Neither calculated nor measured, every value below is a machine-learned model's estimate of what the named method would find. Some random noise has been added.

The predicted binding energy for the Al_i defect directly beside the In-on-Ge substitution in germanium (remark: all defects neutral), using ML-estimated HSE06, is 1.44 eV.
Note that the ML-estimated HSE06 binding energy (energy released when two neutral defects form a neutral pair) for the Si_O substitutional defect and interstitial Ti on neighbouring sites in Sc2O3 (Ia-3) is 3.51 eV.
As for Bi(0001) on Ta-ended Ta2AlC(0001) (211 MAX structure) with 1.43 ML of O trapped beneath the film (remark: not checked against measurements), the relaxed separation energy per unit area with ML-estimated r2SCAN comes out at 0.2 J/m2.
Within ML-estimated r2SCAN+rVV10, the relaxed interfacial work of separation for the Au(001)/FeB-type TiSi(110) interface after the addition of H at an areal density of 11.7 nm^-2 (remark: this method has passed no lab check, and failed one on pairs that react) comes to 1.4 J/m².
The table lists the ML-estimated HSE06 interstitial detachment energy (cost of moving the added interstitial far from the cluster, all species neutral) for interstitial Al added to a monovacancy with three Bi substituted in its first shell in germanium as 2.7 eV.
We report the ML-estimated HSE06 pair binding energy for a substitutional Mg atom paired with Li on the Si sublattice at nearest-neighbour distance in Si (Fd-3m) (remark: all defects neutral) as 2.4 eV.
In the case of SrF2(111) (fluorite structure) coated with Ni(001), with Mn at 3/4 monolayer coverage at the boundary (remark: this method failed a lab check: a work of adhesion's change between two substrates), the work of separation (relaxed separated slabs minus the joined interface, per unit area, with the impurity on its preferred side) from ML-estimated r2SCAN+rVV10 is about 0.97 J/m².
The ML-estimated r2SCAN result for the relaxed film-substrate work of separation of the Co(0001)-on-ZrO2(001) (baddeleyite structure) interface carrying 8.7e14 atoms/cm² of Cl (remark: not checked against measurements) is 0.0 J/m².
In ML-estimated HSE06, the pair stabilization energy (energy saved by combining two neutral defects into a neutral complex) associated with Ni substituting for Ge in the first coordination shell of a substitutional F atom in germanium is 1.3 eV.
The ML-estimated HSE06 prediction for the neutral-pair binding energy (positive when the pair is more stable than its separate neutral parts) of an interstitial Ni atom and an interstitial Zn atom on neighbouring sites in 3C-SiC is 1.5 eV.
Density functional theory with ML-estimated HSE06 puts the binding energy (energy released when two neutral defects form a neutral pair) for a defect pair in silicon with a substitutional La atom next to one Ru atom in place of a host Si atom at 2.13 eV.
Within ML-estimated r2SCAN, the interfacial segregation energy for the Si-on-Ge substitution at an interface site in the CaGe/Ge(110) stack (remark: an idealized interface) comes to about 0.5 eV.
With the ML-estimated r2SCAN functional, the relaxed work of separation (cost per unit area of detaching the film, with the impurity on the more favourable face) for an overlayer of Ir(001) on Li2CO3(001) (zabuyelite structure) with H at an areal density of 12.6 nm^-2 at the buried interface (remark: not checked against measurements) works out to 0.0 J/m².
At the ML-estimated HSE06 level, the pair binding strength (energy by which the neutral pair lies below its separate neutral constituents) for a complex of the Sn_Si substitutional defect and Re at a site normally held by Si at nearest-neighbour separation in SiGe, ordered as zinc blende (the real alloy is random) is about 0.0 eV.
